Surrogate-model predictions for real and hypothetical materials (not first-principles results):

[ML-r²SCAN+rVV10] Sc2NbB4 (scandium niobium boride) (C2): bulk modulus = 186 GPa
[ML-r2SCAN] Rb4Ta3NbAs8 (rubidium tantalum niobium arsenide) (F-43m): shear modulus = 13.9 GPa
[ML-r²SCAN with HSE06 band edges] LaZnPO (P4/nmm), Na on Zn's site, in the growth that favours it most (remark: further charges may be stable): formation energy with Fermi level in mid gap = 0.35 eV
[ML-r2SCAN] MgSiSb2 (I-42d), (112)-oriented surface: surface energy = 0.59 J/m2
[ML-r²SCAN with HSE06 band edges] Ag2SbS3 (P212121), As_S, in the growth that favours it most (remark: further charges may be stable): formation energy with Fermi level in mid gap = 1.02 eV
[ML-r2SCAN] Ba2BiTlS5 (Cmc21), (310) surface: ionization energy = 4.98 eV
[ML-r2SCAN] In12Zn5Si2P18 (Cm): estimated band gap = 1.11 eV
[ML-HSE06 + spin-orbit coupling] GaSb0.75As0.25/Mg0.5625Hg0.4375Se heterojunction, strained to InP (110) (remark: this method failed a lab check): electron barrier from the first layer into the second = -0.58 eV
[ML-r²SCAN+rVV10 with HSE06 band edges] 1L-WSe2/Ti(10-11) interface (remark: this method failed a lab check): electron barrier = 0.78 eV
[ML-r²SCAN+rVV10] Ca2TeSe (Im-3), temperature: 300: mean lattice thermal conductivity with one isotope of each element at 300 K by the Boltzmann equation in r2SCAN = 5.8 W/(m K)
[ML-r2SCAN] amorphous HfO2-Al2O3-BaO (26.6 mol% Al2O3 and 12.7 mol% BaO, balance HfO2) (remark: a learned potential made the glass): static dielectric constant = 13.9
[ML-r²SCAN+rVV10 with HSE06 band edges] ScPd3(100) deposited on InGaN2(100) [wurtzite (11-20)] (remark: this method failed a lab check): electron barrier = 0.10 eV
[ML-r²SCAN+rVV10] C6H5LaO6P2 (P21/c): hole mass = 4.6 m_e
[ML-r²SCAN and r²SCAN+rVV10] ThCu2GeTe4 (I-42m): static permittivity = 22.6
[ML-r2SCAN] intermetallic ScNbPd6 (P4/mmm): bulk modulus = 187 GPa
[an ML model of a learned potential] amorphous Al0.71Si0.29O0.82N0.55: density = 2.92 g/cm³
[ML-r²SCAN+rVV10] 1L-HfSe2/HfSiS interface: unrelaxed work of separation = 0.27 J/m²
[ML-r2SCAN] LaHo3Zr8Pb4 (Cmcm): energy of formation = -0.35 eV/atom
[ML-r²SCAN+rVV10] amorphous SiO2-CaO-Al2O3 (22.8 mol% CaO and 8.7 mol% Al2O3, balance SiO2) (remark: a learned potential made the glass): formation energy = -3.11 eV/atom
[ML-r²SCAN+rVV10] OSe homobilayer (remark: this method failed a lab check): work of separation = 0.308 J/m²
[ML-r2SCAN] Sr4Pd3Si (strontium palladium silicide) (Pmm2), (211)-oriented surface: surface energy = 0.64 J/m2
[ML-r2SCAN] CsRbCuF6 (P21/c): mean electron mass = 20.8 m_e
[ML-r2SCAN] amorphous In69Sn16Hf15 oxide (remark: a learned potential made the glass): static dielectric constant = 16.7
[ML-DD-r²SCANH with spin-orbit coupling] Ac2ZnZrO6 (actinium zinc zirconium oxide) (P21/c): estimated band gap = 6.40 eV
[ML-r²SCAN with HSE06 band edges] WC on c-BN(001) (remark: this method failed a lab check): electron barrier = 2.88 eV
[ML-r2SCAN] Sc8ZrN6 (scandium zirconium nitride) (C2/m): bulk modulus = 147 GPa
[ML-r²SCAN+rVV10] CdH2SCl2 (Cmc21) (remark: without LO-TO splitting): top optical phonon = 2748 cm-1
[ML-r²SCAN+rVV10] CuScHfS4 (copper scandium hafnium sulfide) (Imma): estimated band gap = 0.27 eV
[ML-r²SCAN+rVV10] Rb3KPo2 (P-4m2): hole mass = 5.6 m_e
[ML-r²SCAN on a learned potential's paths] C4H6N6O3 (C2/c), H migration by the vacancy mechanism, charge: 1, path: the easiest: migration barrier = 0.77 eV
[ML-r²SCAN+rVV10] Eu4Na3Ba2K3As6 (Amm2): hole mass = 13.4 m_e
[an ML model of a dielectric-dependent hybrid + spin-orbit coupling] Ba0.5Pb0.5ZrO3/SrSnO3 on LaScO3(001) (remark: this method failed a lab check): hole barrier from the first layer into the second = 1.19 eV